Neural-network predictions for known or invented materials.

With ML-r2SCAN+rVV10 with HSE06 band edges, we obtain for palladium (110)/ML MoSi₂N₄ (remark: this method failed a lab check) a φBn of 0.45 eV.
With ML-r2SCAN+rVV10 with HSE06 band edges, we obtain for palladium (100)/ML lead iodide (remark: this method failed a lab check) a φBn of 1.00 eV.
With ML-r2SCAN+rVV10 with HSE06 band edges, we obtain for monolayer WS2 on Ag(110) (remark: this method failed a lab check) a φBn of 0.39 eV.
Calculations on 1T-TaSe₂/ML hafnium diselenide with ML-r2SCAN+rVV10 with HSE06 band edges (remark: this method failed a lab check) yield a φBn of 0.32 eV.
With ML-r2SCAN+rVV10 with HSE06 band edges, we obtain for zirconium (0001)/ML molybdenum diselenide (remark: this method failed a lab check) a φBn of 0.72 eV.
Calculations on palladium (111)/ML molybdenum ditelluride with ML-r2SCAN+rVV10 with HSE06 band edges (remark: this method failed a lab check) yield a φBn of 0.87 eV.
With ML-r2SCAN+rVV10 with HSE06 band edges, we obtain for tantalum disulfide/ML zirconium nitride chloride (remark: this method failed a lab check) a φBn of 1.51 eV.
Calculations on monolayer Bi2Te3 on TaSe2 with ML-r2SCAN+rVV10 with HSE06 band edges (remark: this method failed a lab check) yield a φBn of 0.32 eV.
Calculations on AuIn₂ (111)/ML arsenene with ML-r2SCAN+rVV10 with HSE06 band edges (remark: this method failed a lab check) yield a φBn of 0.66 eV.
Calculations on tantalum nitride (110)/ML tungsten diselenide with ML-r2SCAN+rVV10 with HSE06 band edges (remark: this method failed a lab check) yield a φBn of 0.54 eV.
With ML-r2SCAN+rVV10 with HSE06 band edges, we obtain for niobium disulfide/ML MoSSe (S side down) (remark: this method failed a lab check) a φBn of 1.55 eV.
With ML-r2SCAN+rVV10 with HSE06 band edges, we obtain for zinc (10-10)/ML bismuth selenide (remark: this method failed a lab check) a φBn of -0.78 eV.
Calculations on vanadium (110)/ML α-In₂Se₃ (octahedral indium down) with ML-r2SCAN+rVV10 with HSE06 band edges (remark: this method failed a lab check) yield a φBn of 0.38 eV.
Calculations on HfSiS/ML platinum diselenide with ML-r2SCAN+rVV10 with HSE06 band edges (remark: this method failed a lab check) yield a φBn of 0.76 eV.
Calculations on magnesium (10-10)/ML MoSSe (S side down) with ML-r2SCAN+rVV10 with HSE06 band edges (remark: this method failed a lab check) yield a φBn of 0.27 eV.
With ML-r2SCAN+rVV10 with HSE06 band edges, we obtain for HfSiS/ML bismuth oxybromide (remark: this method failed a lab check) a φBn of -0.07 eV.
With ML-r2SCAN+rVV10 with HSE06 band edges, we obtain for thallium (10-10)/ML gallium(II) sulfide (remark: this method failed a lab check) a φBn of 0.36 eV.
With ML-r2SCAN+rVV10 with HSE06 band edges, we obtain for titanium ditelluride/ML MoSSe (Se side down) (remark: this method failed a lab check) a φBn of 1.32 eV.
With ML-r2SCAN+rVV10 with HSE06 band edges, we obtain for bismuth (01-12)/ML hafnium disulfide (remark: this method failed a lab check) a φBn of 0.26 eV.
Calculations on AuIn₂ (111)/ML zirconium trisulfide with ML-r2SCAN+rVV10 with HSE06 band edges (remark: this method failed a lab check) yield a φBn of 0.10 eV.
Calculations on ruthenium aluminide (110)/ML h-BN with ML-r2SCAN+rVV10 with HSE06 band edges (remark: this method failed a lab check) yield a φBn of 3.05 eV.
With ML-r2SCAN+rVV10 with HSE06 band edges, we obtain for 1T-TaS₂/ML molybdenum diselenide (remark: this method failed a lab check) a φBn of 1.27 eV.
With ML-r2SCAN+rVV10 with HSE06 band edges, we obtain for Cu₃Au (111)/ML molybdenum disulfide (remark: this method failed a lab check) a φBn of 0.50 eV.
With ML-r2SCAN+rVV10 with HSE06 band edges, we obtain for hafnium nitride (100)/ML antimony telluride (remark: this method failed a lab check) a φBn of -0.41 eV.